| compound | space group | method | formation enthalpy [eV/atom] |
|---|---|---|---|
| GeO₅Sr₃ | I4cm | ML-HSE06 | -2.6 |